intermetallic Zr6MoY2 (P-31m, no. 162) | ML-r2SCAN meta-GGA | interband ε_2 at 1 eV: 43.0
Sr3Mg3Li8 (Immm) | ML-r2SCAN meta-GGA | interband ε_2 at 1 eV: 22.2
ZrRh6As4 (zirconium rhodium arsenide) (P-6m2, no. 187) | ML-r2SCAN meta-GGA | interband ε_2 at 1 eV: 24.9
intermetallic Ca4CuHg (C2/c, no. 15) | ML-r2SCAN meta-GGA | interband ε_2 at 1 eV: 30.3
PdAgN (Fdd2) | ML-r2SCAN meta-GGA | interband ε_2 at 1 eV: 19.5
Rh2ZrSb (rhodium zirconium antimonide) (Pc, no. 7) | ML-r2SCAN meta-GGA | interband ε_2 at 1 eV: 23.4
GaCoPt2 (P4/mmm) | ML-r2SCAN meta-GGA | interband ε_2 at 1 eV: 31.7
LaCr2Ge2 (lanthanum chromium germanide) (I4/mmm, no. 139) | ML-r2SCAN meta-GGA | interband ε_2 at 1 eV: 14.3
Ag4Au3Sn (Immm) | ML-r2SCAN meta-GGA | interband ε_2 at 1 eV: 37.2
intermetallic Sc8CuAg3Mo4 (R3m, no. 160) | ML-r2SCAN meta-GGA | interband ε_2 at 1 eV: 40.8
Pd2AuTl (P4/mmm) | ML-r2SCAN meta-GGA | interband ε_2 at 1 eV: 49.4
ZrTiAs (zirconium titanium arsenide) (Pnma, no. 62) | ML-r2SCAN meta-GGA | interband ε_2 at 1 eV: 30.9